These calculated values have been blurred a little, so none is exact

diamond cubic Si, first-neighbour pair formed by Ge occupying one Si site and the Cu_i defect by approximate HSE06 -> pair binding energy for a Fermi level at the conduction band's bottom -0.22 eV
hexagonal GaN, 1NN complex of one O atom in place of a host N atom with C occupying one Ga site by approximate HSE06 -> pair binding energy at total charge +1 0.89 eV
monoclinic HfO2 (P21/c), Nb_Hf substitutional defect adjacent to N on the O sublattice by approximate HSE06 -> binding energy of the pair in charge state -1 -0.06 eV
β-Ga2O3, Be substituting for Ga paired with Hf substituting for Ga by approximate HSE06 -> binding energy in the neutral charge state 3.76 eV
BN (F-43m), Mg substituting for B beside Be replacing a B atom by approximate HSE06 -> binding energy at E_F = the valence band's top 0.6 eV
monoclinic ZrO2, Si at a site normally held by Zr adjacent to Ta substituting for Zr by approximate HSE06 -> binding energy when E_F lies at mid-gap 0.39 eV
Hf0.5Zr0.5O2 in hafnia's polar orthorhombic form, with Hf and Zr in alternate (001) planes, substitutional Sc on the Hf sublattice beside Al substituting for Zr by approximate HSE06 (remark: Al_Zr–Sc_Hf can rearrange into a lower defect) -> binding energy (Fermi level at mid-gap) 0.06 eV
4H-SiC, substitutional boron on the silicon sublattice beside boron replacing a silicon atom by approximate HSE06 -> energy lowering upon pairing, B_Si(0) + B_Si(0) → B_Si–B_Si(0) 1.43 eV
wurtzite ZnO, S_O-V_O complex by approximate HSE06 -> binding energy (positive if they attract) (between neutral defects) 0.43 eV
diamond, N on C's site next to P on C's site by approximate HSE06 -> association energy for N_C(0) + P_C(+1) → N_C–P_C(+1) 0.38 eV
InGaZnO4 (P2/m), N on O's site next to Zn on Ga's site, an ordered alloy by approximate HSE06 (remark: the host may rearrange around N_O–Zn_Ga(+4); N_O–Zn_Ga(+4) may not be converged; N_O(+5) may not be converged) -> binding energy when E_F lies at the valence band's top 1.41 eV
tetragonal SrTiO3, Sc on Ti's site next to Sc on Ti's site by approximate HSE06 (remark: sensitive to the host's soft mode; the perfect host can distort, which the reference lacks) -> neutral binding energy 0.62 eV